Surrogate-model predictions

an orthorhombic Ni3B(011)/monazite NdPO4(010) junction was studied in ML-r²SCAN+rVV10 (remark: this method failed a lab check: work of separation), where its ideal work of separation (W_sep) equals 1.2 J/m2.
Within ML-r²SCAN+rVV10, a cubic YPt3(110)/cubic NdB6(111) junction is found to have an ideal work of separation (W_sep) of 3.2 J/m2.
C2/m Pt3Si(110) on P-3m1 SrMg2Bi2(10-11) was studied in ML-r²SCAN+rVV10 (remark: this method failed a lab check: work of separation), where its ideal work of separation (W_sep) equals 1.6 J/m2.
a Pb(001) coating on TiN(110) (rock salt type) was studied in ML-r²SCAN+rVV10 (remark: this method has passed no lab check, and failed one on pairs that react), where its separation work equals 1.3 J/m2.
a CrB-type TaB(001)/γ′-Cu3Al(001) junction was studied in ML-r²SCAN+rVV10, where its ideal work of separation (W_sep) equals 4.1 J/m2.
Within ML-r²SCAN+rVV10, a hcp Lu(10-10)/orthorhombic Co2Si(100) junction is found to have an ideal work of separation (W_sep) of 4.7 J/m2.
Within ML-r²SCAN+rVV10, a tetragonal K2PtCl4(001)/tetragonal CaMoO4(101) junction is found to have an ideal work of separation (W_sep) of 0.5 J/m2.
Within ML-r²SCAN+rVV10, a NaCl-type LaBi(100)/tetragonal Ba4Sb2O(001) junction (remark: this method failed a lab check: work of separation) is found to have an ideal work of separation (W_sep) of 0.5 J/m2.
Within ML-r²SCAN+rVV10, an orthorhombic SrSnO3(010)/tetragonal Pb2ZrTiO6(110) [perovskite (100)] junction is found to have an ideal work of separation (W_sep) of 2.8 J/m2.
Within ML-r²SCAN+rVV10, a cubic ZrRh3(111)/hexagonal TaS2(0001) junction is found to have an ideal work of separation (W_sep) of 2.7 J/m2.
a marcasite-type NiSb2(010)/L12 NbRh3(100) junction was studied in ML-r²SCAN+rVV10, where its ideal work of separation (W_sep) equals 3 J/m2.
a face-centered cubic Ni(111)/hexagonal NiSb(10-11) junction was studied in ML-r²SCAN+rVV10, where its ideal work of separation (W_sep) equals 2.9 J/m2.